Machine-learning estimates, not calculations

At the ML-predicted HSE06 level, the Li$_\text{Hf}$-Cu$_\text{i}$ complex in HfZrO$_{4}$ (Pc) (an ordered alloy) (remark: shallow levels aren't counted) shows a (+/0) donor level below the conduction band of 4.57 eV. According to surrogate HSE06, Cd migration by the interstitial mechanism in BN (F-43m) (zinc-blende, charge 0) has a migration barrier of 1.25 eV. At the surrogate HSE06 level, As on W's site next to Cl on S's site in 2H-WS2 (P63/mmc) shows a binding energy of the complex (energy released on pairing) for E$_{F}$ at the VBM of 0.68 eV. At the ML-predicted r²SCAN level, S migration by the vacancy mechanism in TiC (Fm-3m) (rock-salt, on C's site, paired with a vacancy of C) shows a migration barrier of 4.17 eV. According to ML-estimated HSE06, the B$_\text{Si}$-Na$_\text{Si}$ complex in beta-Si$_{3}$N$_{4}$ (P6$_{3}$/m) (remark: shallow levels aren't counted) has a (2-/3-) triple acceptor level above the valence band of 2.63 eV. According to ML-r²SCAN, lutetium diffusing interstitially in zircon-type HfSiO$_{4}$ (I4$_{1}$/amd) (3+ charge state) has a migration barrier of 1.34 eV. At the ML-estimated HSE06 level, La on Ge's site next to Sb on Ge's site in α-quartz GeO2 (P3121) (remark: shallow levels aren't counted) shows a (0/-) acceptor level above the valence band of 5.28 eV. At the surrogate r²SCAN level, iodine diffusing interstitially in tetragonal ZrO$_{2}$ (P4$_{2}$/nmc) (1+ charge state) shows a migration barrier of 1.14 eV. At the ML-HSE06 level, the I$_\text{O}$-Na$_\text{i}$ complex in wurtzite BeO (remark: shallow levels aren't counted) shows a (0/2-) transition level above the valence band of 9 eV. At the estimated HSE06 level, the V$_\text{Ga}$-Be$_\text{i}$ complex in monoclinic Ga$_{2}$O$_{3}$ (remark: shallow levels aren't counted) shows a (+/0) donor level above the valence band of 0.85 eV. At the ML-predicted HSE06 level, the P$_\text{Si}$-Li$_\text{i}$ complex in zincblende SiGe (F$\bar{4}$3m) (an ordered alloy) (remark: shallow levels aren't counted) shows a (2+/0) transition level above the valence band of 0.82 eV. According to surrogate HSE06, the Ge$_\text{Zn}$-Zn$_\text{i}$ complex in ZnO has a binding energy of the complex (energy released on pairing) for neutral pair from neutral constituents of 1.02 eV. At the ML-estimated HSE06 level, the K$_\text{Al}$-Co$_\text{i}$ complex in θ-Al$_{2}$O$_{3}$ (C2/m) (remark: shallow levels aren't counted) shows a (2+/+) double donor level below the conduction band of 6.06 eV. According to estimated HSE06, a defect pair of substitutional silicon on the aluminum site and an interstitial vanadium atom in AlN (remark: shallow levels aren't counted) has a (4+/3+) transition level above the valence band of 1.05 eV. According to estimated HSE06, the F$_\text{C}$-C$_\text{i}$ complex in 4H-SiC (P6$_{3}$mc) has a binding energy of the complex (energy released on pairing) for neutral pair from neutral constituents of 4.99 eV. At the ML-predicted HSE06 level, the W$_\text{Hf}$-Fe$_\text{i}$ complex in monoclinic HfO$_{2}$ (P2$_{1}$/c) shows a binding energy of the complex (energy released on pairing) for E$_{F}$ at the CBM of 0.75 eV. According to surrogate HSE06, the Mg$_\text{Ce}$-V$_\text{O}$ complex in ceria (CeO$_{2}$) (remark: shallow levels aren't counted) has a (2+/0) transition level above the valence band of 0.94 eV. According to ML-predicted HSE06, W on Mo's site next to interstitial N in 2H-MoS2 (P63/mmc) has a binding energy of the complex (energy released on pairing) for W$_\text{Mo}$ (q = 0) + N$_\text{i}$ (q = 0) → (W$_\text{Mo}$–N$_\text{i}$) (q = 0) of 0.11 eV. At the ML-predicted HSE06 level, the V$_\text{O}$-Cl$_\text{i}$ complex in bixbyite In$_{2}$O$_{3}$ (Ia$\bar{3}$) shows a binding energy of the complex (energy released on pairing) for E$_{F}$ at midgap of -0.42 eV. According to ML-estimated HSE06, the As$_\text{O}$-Be$_\text{Sc}$ complex in C-type Sc$_{2}$O$_{3}$ has a binding energy of the complex (energy released on pairing) for E$_{F}$ at the CBM of 0.82 eV. According to ML-HSE06, the In$_\text{Cd}$-Si$_\text{Te}$ complex in CdTe (remark: shallow levels aren't counted) has a (+/-) transition level above the valence band of 0.41 eV. According to surrogate r²SCAN, diffusion of the Se$_\text{Te}$-V$_\text{Te}$ complex in ZnTe (1+ charge state) has a migration barrier of 1.82 eV. At the surrogate HSE06 level, the Ge$_\text{In}$-K$_\text{i}$ complex in InP shows a binding energy of the complex (energy released on pairing) for E$_{F}$ at the VBM of -0.28 eV. At the ML-estimated HSE06 level, the P$_\text{Si}$-H$_\text{i}$ complex in α-quartz SiO$_{2}$ (P3$_{2}$21) shows a binding energy of the complex (energy released on pairing) for P$_\text{Si}$ (q = +1) + H$_\text{i}$ (q = +1) → (P$_\text{Si}$–H$_\text{i}$) (q = +2) of -1.18 eV. According to surrogate HSE06, the Ti$_\text{Ca}$-Cu$_\text{i}$ complex in fluorite CaF$_{2}$ has a binding energy of the complex (energy released on pairing) for Ti$_\text{Ca}$ (q = +2) + Cu$_\text{i}$ (q = +2) → (Ti$_\text{Ca}$–Cu$_\text{i}$) (q = +4) of -0.94 eV. At the estimated HSE06 level, the Cd$_\text{Ga}$-C$_\text{i}$ complex in GaN shows a binding energy of the complex (energy released on pairing) for E$_{F}$ at midgap of 1.12 eV. At the ML-estimated HSE06 level, the Ag$_\text{Si}$-Mn$_\text{i}$ complex in Si shows a binding energy of the complex (energy released on pairing) for E$_{F}$ at the VBM of 0.92 eV. According to ML-HSE06, the Li$_\text{Sn}$-Nb$_\text{Sn}$ complex in rutile SnO$_{2}$ (P4$_{2}$/mnm) has a binding energy of the complex (energy released on pairing) for Li$_\text{Sn}$ (q = -2) + Nb$_\text{Sn}$ (q = +1) → (Li$_\text{Sn}$–Nb$_\text{Sn}$) (q = -1) of 1.68 eV. At the estimated HSE06 level, Al on La's site next to O on La's site in hexagonal La2O3 (P-3m1) (remark: shallow levels aren't counted) shows a (3+/2+) triple donor level above the valence band of 0.75 eV. At the surrogate HSE06 level, the As$_\text{i}$-Mn$_\text{i}$ complex in GaAs (remark: shallow levels aren't counted) shows a (2+/+) double donor level below the conduction band of 1.13 eV. At the ML-estimated r²SCAN level, vanadium diffusing interstitially in rhombohedral LiTaO$_{3}$ (R3c) (2+ charge state) shows a migration barrier of 2.26 eV. At the ML-HSE06 level, a defect pair of a substitutional vanadium dopant and a vacancy in cubic diamond (C) (remark: shallow levels aren't counted) shows a (2-/3-) triple acceptor level above the valence band of 5.14 eV.